Task: estimate the ML-r2SCAN result for Sr2Sc5Zn2Pd4 [C2/c, no. 15].
Answer: wavelength (dip in reflectance) 408 nm

Task: estimate the ML-r2SCAN result for Sc5MgRh4 [P4/mmm, no. 123].
Answer: wavelength (dip in reflectance) 415 nm